Machine-learning estimates, not calculations

Crystal	Theory	Remark	Result
cubic SrTiO3(100) with a trigonal La2O2S(01-11) overlayer	ML-estimated r2SCAN+rVV10	-	interface separation energy 1.45 J m-2
cubic MgAl2O4(100) with a fcc Rh(100) overlayer	ML-estimated r2SCAN+rVV10	this method failed a lab check: work of separation	interface separation energy 1.64 J m-2
Cmcm Y3Ge4(001) on P4/mmm Ba2Nb5O9(001)	ML-estimated r2SCAN+rVV10	-	interface separation energy 1.46 J m-2
Pd(111) on B-ended YB2(0001) (aluminium diboride structure)	ML-estimated r2SCAN+rVV10	this method has passed no lab check, and failed one on pairs that react	work of interfacial separation per unit area 4.94 J m-2
Zn(0001) coating on TiO2(101) (rutile type)	ML-estimated r2SCAN+rVV10	this method failed a lab check: a work of adhesion's change between two substrates	work of interfacial separation per unit area 0.74 J m-2
P-3m1 Zr5Te6(11-20) on Fm-3m Rb2PtCl6(110)	ML-estimated r2SCAN+rVV10	this method failed a lab check: work of separation	interface separation energy 1.1 J m-2
cubic MgAu(110) with a cubic ErSb(100) overlayer	ML-estimated r2SCAN+rVV10	-	interface separation energy 1.2 J m-2
tetragonal CuInSe2(110) with a trigonal HfTe2(0001) overlayer	ML-estimated r2SCAN+rVV10	this method failed a lab check: work of separation	interface separation energy 0.21 J m-2
R-3m NaScO2(0001) on Pa-3 PtAs2(110)	ML-estimated r2SCAN+rVV10	-	interface separation energy 0.57 J m-2
tetragonal V8N(110) with an orthorhombic ScGe(010) overlayer	ML-estimated r2SCAN+rVV10	-	interface separation energy 2.94 J m-2
Fm-3m HoS(100) on P-421c Pd4S(110)	ML-estimated r2SCAN+rVV10	-	interface separation energy 2.54 J m-2
D03 LaMg3(100) with a cubic LaNi2(100) overlayer	ML-estimated r2SCAN+rVV10	-	interface separation energy 2.39 J m-2
trigonal BiPO4(10-10) with a monoclinic SrSiO3(10-1) overlayer	ML-estimated r2SCAN+rVV10	-	interface separation energy 1.27 J m-2
tetragonal BaSe3(100) with a pyrochlore Bi2Ir2O7(111) overlayer	ML-estimated r2SCAN+rVV10	this method failed a lab check: work of separation	interface separation energy 1.07 J m-2
cubic LaSe(100) with a cubic TiC(100) overlayer	ML-estimated r2SCAN+rVV10	-	interface separation energy 1.48 J m-2
P4/mmm PdHg(101) on I4/mmm Bi2O2Se(101)	ML-estimated r2SCAN+rVV10	this method failed a lab check: work of separation	interface separation energy 0.72 J m-2
tetragonal LaOBr(001) with a cubic RhSi(100) overlayer	ML-estimated r2SCAN+rVV10	this method failed a lab check: work of separation	interface separation energy 0.37 J m-2
cubic Na2S(111) with a cubic CaO(100) overlayer	ML-estimated r2SCAN+rVV10	-	interface separation energy 0.39 J m-2
rhombohedral CaPdF6(01-12) with a rhombohedral Sb(0001) overlayer	ML-estimated r2SCAN+rVV10	this method failed a lab check: work of separation	interface separation energy 0.73 J m-2
scheelite-type CaZnF4(001) with a cubic YbHg(110) overlayer	ML-estimated r2SCAN+rVV10	this method failed a lab check: work of separation	interface separation energy 1.41 J m-2
P4mm PbTiO3(210) on Fd-3m CoCr2O4(100)	ML-estimated r2SCAN+rVV10	-	interface separation energy 2.32 J m-2
C2/m Ni3Sn4(100) on P-3m1 MgI2(0001)	ML-estimated r2SCAN+rVV10	this method failed a lab check: work of separation	interface separation energy 0.47 J m-2
Fd-3m LaMg2(100) on I4/mcm Mo2B(001)	ML-estimated r2SCAN+rVV10	-	interface separation energy 2.78 J m-2
cubic Li2S(110) with an orthorhombic CoGe2(110) overlayer	ML-estimated r2SCAN+rVV10	this method failed a lab check: work of separation	interface separation energy 0.93 J m-2